Surrogate-model predictions

α-alumina [R-3c], O_i-Be_Al associate
functional: estimated HSE06
remark: shallow levels aren't counted
E_c − ε(0/-): 5.99 eV

monoclinic ZrO2 [P21/c], As on O's site next to Ga on Zr's site
functional: ML-estimated HSE06
remark: shallow levels aren't counted
E_c − ε(0/2-): 2.37 eV